Within ML-r2SCAN+rVV10 with HSE06 band edges, orthorhombic BiInO3 (100) with an orthorhombic NiSi (011) overlayer (remark: this method failed a lab check) is found to have an n-type Schottky barrier height of 1.37 eV. Sn7BiTe2Se10 (P4/nbm) was studied in ML-r2SCAN+rVV10, where its bulk modulus B0 equals 39.0 GPa.